A fitted model's guesses for real and hypothetical materials.

ML-HSE06 + SOC predicts that GaAs/In0.625Ga0.375As0.75P0.25 on GaAs(001) (remark: this method failed a lab check) has a conduction band offset ΔE_c (positive if lower in GaAs) of -0.34 eV.
ML-r2SCAN predicts that V2CH in P-3m1 has an intrinsic resistivity at 300 K of 11.5 micro-ohm cm.
ML-r²SCAN+D3 gives amorphous Si0.5S0.5 (remark: a learned potential made the glass) a predicted energy gap excluding band tails of 2.11 eV.
ML-r²SCAN+rVV10 with HSE06 band edges gives CoF2 (110) with a Bi (0001) overlayer (remark: this method failed a lab check) a Schottky barrier to the conduction band of 1.92 eV.
ML-r²SCAN with HSE06's shift predicts that amorphous Ge17Se29Te54 (remark: a learned potential made the glass; this method failed a lab check) has a predicted Tauc bandgap E_g of 0.85 eV.
ML-r2SCAN predicts that the (100) surface of Ti19C16As4 in C2/m has a surface formation energy of 1.29 J/m².
ML-r2SCAN predicts that Al2La8Zn in C2/m, no. 12 has an intraband plasma frequency of 2.34 eV.
ML-r²SCAN+D3 predicts that amorphous Ga28S31Te41 (remark: a learned potential made the glass) has an E_form of -0.34 eV/atom.
ML-r²SCAN+rVV10 gives H18Li9N6S2 in Fdd2, no. 43 an electron effective mass of 0.77 m₀.
ML-r2SCAN predicts that MgSi5 in I-4m2 has an ε_inf of 13.2.
ML-r2SCAN gives ScNbOs2 in P2/c an intraband plasma frequency of 2.99 eV.
ML-r2SCAN gives MgBe3Te4 in P-43m a predicted bandgap of 2.45 eV.